Estimates, from a fitted model

For each compound: ML-estimated band gap energy [eV]; ML-estimated Debye temperature [kelvins]; ML-estimated formation enthalpy per atom [eV/atom]
cubic Al₀.₀₂Ga₀.₉₈N (space group F-43m): 3.28, 627, -0.73
Na₀.₂₅Ag₀.₇₅Cl: 3.45, 167, -0.98
NbAg₃As₂S₉: 1.63, 205, -0.36
Rb2SnBr5.86I0.14 (space group Fm-3m): 2.74, 127, -1.44
Mg₀.₉Mn₀.₁GeN₂: 3.38, 632, -0.74
tetragonal CuGaSeSn (space group I-42d): 0.72, 241, -0.33
KSb₅O₈: 3.06, 235, -1.57
CdAsSe₃: 1.77, 182, -0.31